Estimates for ideal, clean interfaces

Cmc21 MoP2(010) on I4/mmm TiGa3(112)
functional: estimated r²SCAN+rVV10
separation work: 1.96 J/m^2

film of cubic TiW(110) [bcc (110)] on hexagonal MgB2(10-11)
functional: estimated r²SCAN+rVV10
separation work: 4.21 J/m^2

film of rhombohedral NiS(10-11) on cubic HfN(100)
functional: estimated r²SCAN+rVV10
separation work: 2.31 J/m^2

Fd-3m HfW2(100) on P4/mmm CoPt(101)
functional: estimated r²SCAN+rVV10
separation work: 4.49 J/m^2

film of rhombohedral Al4C3(0001) on hexagonal InGaO3(0001)
functional: estimated r²SCAN+rVV10
separation work: 1.29 J/m^2

film of trigonal SrZn2As2(10-11) on rhombohedral Sr2NI(10-11)
functional: estimated r²SCAN+rVV10
separation work: 0.48 J/m^2

film of rhombohedral Cs2O(10-14) on triclinic Nb2Se9(001)
functional: estimated r²SCAN+rVV10
separation work: 0.54 J/m^2

interface between Ni(111) and Al2SiO5(001) (andalusite type)
functional: estimated r²SCAN+rVV10
remark: this method failed a lab check: a work of adhesion's change between two substrates
ideal work of separation (W_sep): 1.08 J/m^2

film of cubic ZnAl2O4(110) on rhombohedral NaErS2(10-14)
functional: estimated r²SCAN+rVV10
separation work: 1.04 J/m^2

film of cubic LaZn(100) on tetragonal HgCdTe2(100) [zincblende (110)]
functional: estimated r²SCAN+rVV10
remark: this method failed a lab check: work of separation
separation work: 2.11 J/m^2

film of orthorhombic PrScO3(001) on tetragonal BaTiO3(110)
functional: estimated r²SCAN+rVV10
separation work: 2.82 J/m^2

film of monoclinic NbAs2(20-1) on tetragonal AgYTe2(101)
functional: estimated r²SCAN+rVV10
remark: this method failed a lab check: work of separation
separation work: 1.1 J/m^2

Im-3m Cs(110) on I-42d CuAlS2(110)
functional: estimated r²SCAN+rVV10
remark: this method failed a lab check: work of separation
separation work: 0.8 J/m^2

film of tetragonal Pt2Si(100) on orthorhombic KAuO2(010)
functional: estimated r²SCAN+rVV10
remark: this method failed a lab check: work of separation
separation work: 0.49 J/m^2

film of cubic NdHg(111) on orthorhombic IrSi(010)
functional: estimated r²SCAN+rVV10
separation work: 3.03 J/m^2

film of rhombohedral Bi(0001) on tetragonal XeF2(101)
functional: estimated r²SCAN+rVV10
remark: this method failed a lab check: work of separation
separation work: 0.24 J/m^2

I4/m Ti5Se4(110) on Pm-3n Mo3Ge(100)
functional: estimated r²SCAN+rVV10
separation work: 1.97 J/m^2

P4/nmm LaOF(100) on Fd-3m ZnAl2S4(110)
functional: estimated r²SCAN+rVV10
separation work: 1.08 J/m^2

film of tetragonal CaO2(001) on rhombohedral KErS2(10-14)
functional: estimated r²SCAN+rVV10
separation work: 0.62 J/m^2

Fe(110) on B-ended VB2(0001) (aluminium diboride structure)
functional: estimated r²SCAN+rVV10
remark: this method has passed no lab check, and failed one on pairs that react
ideal work of separation (W_sep): 5.06 J/m^2

film of tetragonal NbIr(100) on rhombohedral YOF(0001)
functional: estimated r²SCAN+rVV10
remark: this method failed a lab check: work of separation
separation work: 0.86 J/m^2

film of cubic Pd(110) on hexagonal MoSe2(0001)
functional: estimated r²SCAN+rVV10
remark: this method failed a lab check: work of separation
separation work: 1.48 J/m^2

Fm-3m Th(100) on Fm-3m Ac(100)
functional: estimated r²SCAN+rVV10
separation work: 1.63 J/m^2

film of hexagonal YCu5(10-10) on hexagonal TaB2(10-12)
functional: estimated r²SCAN+rVV10
separation work: 3.3 J/m^2